compound, symmetry, case, theory, remark, result
C2Co5Ge7Zr3, I4/mmm, -, ML-r²SCAN, -, plasma frequency 2.44 eV
Sr0.5Ca0.5Zr0.75Hf0.25O3/KNbO3 on NaTaO3(001), -, -, an ML model of a dielectric-dependent hybrid + SOC, this method failed a lab check, hole barrier from the first layer into the second -0.24 eV
"non-crystalline Ba–Ge–Se–S (38 at.% Ba, 16 at.% Ge, 5 at.% Se and 41 at.% S)", -, -, ML-r²SCAN with HSE06's shift, a learned potential made the glass; this method failed a lab check, estimated Tauc gap 2.40 eV
AlGe8InK2S8Se12, C2221, -, ML-r²SCAN+rVV10, -, estimated band gap 2.19 eV
Cs2O3RbTl, C2/m, -, ML-HSE, -, estimated band gap 2.90 eV
B4Mo6Si3Ti3, I4/mcm, -, ML-r²SCAN, -, mean linear thermal expansion at 300 K 6.3 ppm/K
"crystalline Nb3Be–a-HfO2 interface, with 4.5 O/nm² at the interface", -, -, ML-r²SCAN, a learned potential made the glass, unrelaxed work of separation 3.09 J/m²
Ga5La2Sc, P-4m2, -, ML-r²SCAN, -, phonon-limited resistivity at 300 K 60 μΩ cm
NaNiP, P4/nmm, "point defect V_P^{×}, P-rich", ML-r²SCAN, -, formation energy 2.34 eV
Y8Sb4TeO, P63mc, -, ML-HSE, -, estimated band gap 0.00 eV
NiSn2Y3, Pnma, -, ML-r²SCAN, -, formation energy -0.77 eV per atom
AgLuO2, R-3m, Lu on Ag's site, ML-HSE, further charges may be stable, transition level above valence band (+1/0) 2.63 eV
interface of InxGa1−xAs (x = 0.9375) with InAs1−xPx (x = 0.875) on GaSb(001), -, -, ML-HSE06 + SOC, this method failed a lab check, hole barrier from the first layer into the second 0.20 eV
Ga5Ni6Zn, P-3m1, -, ML-r²SCAN, -, plasma frequency 6.59 eV
CuLa2O6Ti, P21/c, "point defect Cu_La, optimal growth conditions for forming the defect", ML-r²SCAN with HSE06 band edges, further charges may be stable, formation energy with Fermi level in mid gap 1.41 eV
YCo3 on 4H-SiC(0001), -, -, ML-r²SCAN, -, interface energy 1.63 J/m²
film of CdS(10-10) [P63mc] on AlN(11-20) [P63mc], -, -, ML-r²SCAN+rVV10, this method failed a lab check, work of separation 0.91 J/m²
GeRhS4Tl, R-3, point defect S_Tl, ML-DD-RSH-CAM, further charges may be stable, transition level above valence band (+1/0) 0.75 eV
F4Ga2Se(001) slab, I4/mmm, from the bulk band edges, ML-HSE, -, ionization energy 8.08 eV
ordered BaIn1.5Al2.5, P-4m2, -, "ML-r²SCAN, from the Fermi surface", -, mean plasma frequency 3.51 eV
Al3Ir2Si, Fd-3m, "Al_Si–Si_Al double antisite, charge: 0", ML-r²SCAN, -, energy to exchange two nearby atoms 0.50 eV
InMn6P4, P-6m2, -, ML-r²SCAN, -, estimated band gap 0.00 eV
KMg2O24Pt8V4(001) slab, P2/m, -, ML-r²SCAN, -, surface energy 0.72 J/m²
Ga3Se4, P-43m, -, ML-r²SCAN+rVV10, -, estimated band gap 0.00 eV